crystal; space group; system; method; result
LaNiCuSn2; P4/nmm, tetragonal; -; ML-r²SCAN; rms Fermi velocity 6.34 ×10⁵ m/s
AgCoIrF6; P312, trigonal; -; ML-r2SCAN+U and HSE06; largest shear thickness coupling k2 0.6 %
SrPdIr; Pnma, orthorhombic; -; ML-r²SCAN; permittivity at 633 nm (ε2) 20.2
Mg3Fe4ZnSnGe3; P4/nmm; -; ML-r²SCAN; size of the spin polarisation at Fermi level 0.4 %
Ni3Ag2As6Pd3; C2/m; -; ML-r2SCAN+rVV10; cohesive energy 3.96 eV/atom
Sr11TlGa3P4Cl16; C2/m, monoclinic; -; ML-r2SCAN with spin–orbit coupling; conduction spin splitting 0.0 meV
Nd14MoO24; P-1, triclinic; -; ML-r2SCAN shifted to the HSE06 gap; refractive index at 589 nm (along c) 2.07
ScHfAl; I4mm; -; ML-r²SCAN; interband ε2 (3 eV) 14.2
CsSi2O3N; P6_322, hexagonal; -; ML-r2SCAN shifted to the HSE06 gap; refractive index at 589 nm (along c) 1.70
TlAgCa2Br6; Pmmm, orthorhombic; -; ML-r²SCAN; r2SCAN gap without the coupling 3.55 eV
BaLi5; C2/m; -; ML-r²SCAN; universal anisotropy index 2.44
Sr3Ga3TaSi2O14; P321; -; ML-r²SCAN; total infrared intensity 16426 km/mol
ZnFe9Ni21RuRh6; Pnma; -; ML-r²SCAN; plasmonic quality −ε1/ε2 at 633 nm 0.22
NH4VO2(HPO4); Pca2_1, orthorhombic; -; ML-r2SCAN+rVV10; highest phonon frequency 3490 cm-1
CuAgP3PdO10; P2_12_12, orthorhombic; -; ML-r2SCAN with spin–orbit coupling; valence spin splitting coefficient α 0.0783 eV Å
NdV3Ir9Se2S12; P4mm, tetragonal; -; ML-r²SCAN; reflectance (650 nm) 42.8 %
CrMn3K2C2; P3m1, trigonal; -; ML-r²SCAN; interband ε2 (2 eV) 9.5
La2IrSi2; C2/m, monoclinic; -; ML-r²SCAN; elastic constant (C44) 40.2 GPa
Cs3KTe2O8; P-3m1, trigonal; -; ML-r2SCAN with spin–orbit coupling; r2SCAN gap with the coupling 3.76 eV
Sr2PtGeO6; Fm-3m, cubic; -; ML-r²SCAN; predicted band gap with spin-orbit coupling 0.51 eV
La4Cu6MnTe10; P-1; (01-1) surface; ML-r²SCAN; tensile surface stress averaged over directions 0.41 N/m
LaY2Mg; P4mm, tetragonal; -; ML-r²SCAN; interband ε2 (1.25 eV) 30.4
Ca4VMo6O15; I4/m, tetragonal; -; ML-r2SCAN+U; log moment slope with log volume 0.36
SrAgRhF6; P312, trigonal; -; ML-r²SCAN; distance to the next valence band 0.001 eV